# A fitted model's guesses

At the ML-r2SCAN+rVV10 level, amorphous W66Te34 oxide (remark: a learned potential made the glass) shows a mean coordination of the cations of 4.87.

According to ML-r²SCAN, Ru4Mg17Y2 [P-4m2, No. 115] has a density of states at the Fermi energy of 0.465 per eV per atom.